Calculated results with some random noise added

| Compound | Symmetry | Case | Theory | Remark | Neutral binding energy [eV] |
|---|---|---|---|---|---|
| monoclinic ZrO2 | P21/c | Ca on Zr's site next to Sc on Zr's site | approximate HSE06 | the host may rearrange around Ca_Zr–Sc_Zr(0); the host may rearrange around Ca_Zr(0) | 0.71 |